Machine-learning estimates, not calculations

Task: estimate the ML-estimated r2SCAN+rVV10 result for P4/mmm TiAl(001) on Fm-3m SrS(100) (remark: this method failed a lab check: work of separation).
Answer: work of separation 1.19 J/m2

Task: estimate the ML-estimated r2SCAN+rVV10 result for Fd-3m LiGa(110) on P3121 Te(10-10) (remark: this method failed a lab check: work of separation).
Answer: work of separation 1.17 J/m2

Q: What does ML-estimated r2SCAN+rVV10 give for Cu2CdGeSe4 (001) [I-42m]/ThOTe (001) [P4/nmm]?
A: The work of separation is 0.49 J/m2.

Q: What does ML-estimated r2SCAN+rVV10 give for BaNiO3 (10-10) [P6_3/mmc]/CeO2 (111) [Fm-3m]?
A: The work of separation is 0.48 J/m2.